Surrogate-model predictions

crystal & theory & remark & work of separation [J/m²] \\
\hline
film of Sr (001) on SiO$_{2}$ (100) (rutile structure) & estimated r2SCAN+rVV10 & this method failed a lab check: a work of adhesion's change between two substrates & 0.87 \\
tetragonal NbAs (101) on an A15 W (111) substrate & estimated r2SCAN+rVV10 & - & 4.65 \\
Pn-3m Ag2O(100) on Fd-3m Si(111) & estimated r2SCAN+rVV10 & - & 3.72 \\
hcp Er (0001) on an orthorhombic CoGe$_{2}$ (110) substrate & estimated r2SCAN+rVV10 & - & 3.61 \\
Pm-3m SmRh(110) on F-43m ZnSe(110) & estimated r2SCAN+rVV10 & this method failed a lab check: work of separation & 1.61 \\
hexagonal GaS (0001) on a cubic CdTe (111)B substrate & estimated r2SCAN+rVV10 & - & 0.22 \\
CuZn(110) on MgWO4(−111) (wolframite structure) & estimated r2SCAN+rVV10 & this method failed a lab check: a work of adhesion's change between two substrates & 0.74 \\
Fd-3m Ti2C(100) on P63/mmc Be(0001) & estimated r2SCAN+rVV10 & - & 3.02 \\
cubic Si (100) on a tetragonal Cu$_{2}$HgGeS$_{4}$ (001) substrate & estimated r2SCAN+rVV10 & - & 1.25 \\
fcc Cu (111) on a hexagonal MgB$_{2}$ (10-11) substrate & estimated r2SCAN+rVV10 & - & 2.93 \\
cubic Cu$_{3}$Au (111) on a tetragonal Zr$_{2}$Ni (110) substrate & estimated r2SCAN+rVV10 & - & 3.71 \\
orthorhombic PtSi (101) on an anti-ThCr2Si2-type La$_{2}$BiO$_{2}$ (103) substrate & estimated r2SCAN+rVV10 & - & 1.59 \\
P4/mmm MnPt(001) on Fm-3m ThGe(100) & estimated r2SCAN+rVV10 & - & 2.99 \\
Fm-3m TaN(100) on Cmc21 MoP2(010) & estimated r2SCAN+rVV10 & - & 1.87 \\
tetragonal VNi$_{3}$ (112) on a CuAu-type NbIr (101) substrate & estimated r2SCAN+rVV10 & - & 4.95 \\
film of Pt (001) on NiSi (210) (MnP structure) & estimated r2SCAN+rVV10 & this method has passed no lab check, and failed one on pairs that react & 4.2 \\